Tc in an hcp Co matrix (T = 450 K) by ML-r2SCAN meta-GGA → Gibbs free energy of grain boundary segregation -0.2 eV
crystalline Zr$_{3}$WN$_{4}$ on top of a-Al$_{2}$O$_{3}$ by ML-r2SCAN meta-GGA (remark: a learned potential made the glass) → work of separation W$_{sep}$ without relaxation 1.2 J m⁻²
Zn$_{2}$Pd$_{2}$Sr (space group I4/mmm, tetragonal), Pd_Zn–Zn_Pd double antisite, charge: 0 by ML-r2SCAN meta-GGA → energy required to interchange two atoms on nearby lattice sites 0.9 eV
Ga$_{16}$SiSb$_{15}$ (space group I$\bar{4}$3m, cubic) by ML-r2SCAN, quasi-harmonic to first order → α$_{V}$/3 at 300 K (r2SCAN) 7 ppm/°C
Pt$_{6}$HfLa$_{3}$ (space group Pnnm, orthorhombic) by ML-r2SCAN+rVV10 → formation energy per atom -1.2 eV per atom
Hf(10$\bar{1}$0)/BaSnO$_{3}$(100) by ML-r2SCAN+rVV10 with HSE06 band edges (remark: this method failed a lab check) → n-type barrier height -0.8 eV
amorphous In-Se-W (31 at.% Se and 20 at.% W, balance In) by ML-r2SCAN+rVV10 (remark: a learned potential made the glass) → E-modulus 48 GPa
amorphous niobium indium oxide (Nb$_{0.77}$In$_{0.23}$O$_{2.27}$) by ML-r2SCAN+rVV10 (remark: a learned potential made the glass) → gravimetric density 4.8 g/cm^3
orthorhombic perovskite CrScO$_{3}$ by ML-r2SCAN+U → formation energy per atom -3.2 eV per atom
Rb$_{2}$AsF$_{5}$ (space group Cmcm, orthorhombic) by ML-DD-r2SCANH with spin-orbit coupling → estimated E$_{g}$ 9.2 eV
La$_{4}$Hf$_{2}$Co (space group Cm, monoclinic) by ML-r2SCAN meta-GGA → bulk modulus B$_{0}$ 40 GPa
Ba2FeBO6 (space group C2/m) by ML-HSE06 hybrid DFT → estimated E$_{g}$ 1.8 eV
HfIr3 on AlGaAs2(001) by ML-r2SCAN meta-GGA → interfacial energy per unit area (γ$_{int}$) 0.7 J m⁻²
(110)-oriented Sc$_{2}$Si$_{2}$O$_{7}$ surface (space group C2/m, monoclinic), from the bulk band edges by ML-HSE06 hybrid DFT → ionization potential 8.7 eV
Ga$_{4}$Zn$_{9}$Mg$_{3}$N$_{4}$ (space group Cmmm, orthorhombic) by ML-r2SCAN meta-GGA → estimated E$_{g}$ 0.0 eV
PdNa$_{2}$Br$_{4}$ (space group P4/mmm, tetragonal) by ML-r2SCAN and r2SCAN+rVV10 → ion-clamped dielectric constant 3.4
SnCu$_{5}$As (space group P4/mmm, tetragonal) by ML-r2SCAN meta-GGA → formation energy per atom 0.0 eV per atom
BaAl6Si4C9 (space group P-3) by ML-r2SCAN meta-GGA → average LTC at 300 K excluding isotope scattering, from r2SCAN Boltzmann transport calculations 24 W/mK
amorphous SiTaYON (20.73 at.% Si, 10.69 at.% Ta, 0.97 at.% Y, 63.55 at.% O and 4.06 at.% N) by an ML model of a learned potential → specific mass 4.0 g/cm^3
Bi2In3O5F5 (space group P-1) by ML-r2SCAN meta-GGA → formation energy per atom -2.1 eV per atom
RuAl/6H-SiC(000$\bar{1}$) Schottky contact by ML-r2SCAN with HSE06 band edges (remark: this method failed a lab check) → n-type barrier height 1.9 eV
film of Cu(111) on KBr(110) (rock salt type) by ML-r2SCAN+rVV10 with HSE06 band edges → n-type barrier height 2.3 eV
amorphous Se-Ga-S-Mg (31 at.% Ga, 10 at.% S and 6 at.% Mg, balance Se) by ML-r2SCAN+rVV10 (remark: a learned potential made the glass) → gravimetric density 4.4 g/cm^3
Pb$_{3}$Ga$_{6}$Mn$_{4}$Ni$_{5}$O$_{24}$ (space group Cm, monoclinic) by ML-r2SCAN meta-GGA → shear modulus 64 GPa
Ge$_{4}$S$_{5}$ (space group Cmcm, orthorhombic) by ML-r2SCAN meta-GGA → ion-clamped dielectric constant (r²SCAN) 9
Rh$_{3}$GaNa$_{4}$S$_{8}$ (space group R$\bar{3}$m, rhombohedral) by ML-r2SCAN meta-GGA → formation energy per atom -0.9 eV per atom
Co7BGe (space group Cm), (001) surface by ML-RPBE → OH adsorption energy (RPBE) -0.1 eV
Ru(0001) on NaTaO3(001) (orthorhombic perovskite structure) by ML-r2SCAN+rVV10 (remark: this method failed a lab check) → work of separation W$_{sep}$ 1.3 J m⁻²
Tc$_{3}$Pd on top of a-HfO$_{2}$ by ML-r2SCAN meta-GGA (remark: a learned potential made the glass) → work of separation W$_{sep}$ without relaxation 1.9 J m⁻²
amorphous In40Sn32W28 oxide by ML-r2SCAN with HSE06's shift (remark: a learned potential made the glass; this method failed a lab check) → estimated optical band gap (Tauc) 3.5 eV
C1 O6 Os1 Sr2 (space group P21/c, #14) by ML-r2SCAN meta-GGA → m$_{e}$* 4 mₑ
BP(111)B/ZrOS(100) by ML-r2SCAN+rVV10 (remark: this method failed a lab check) → work of separation W$_{sep}$ 2.5 J m⁻²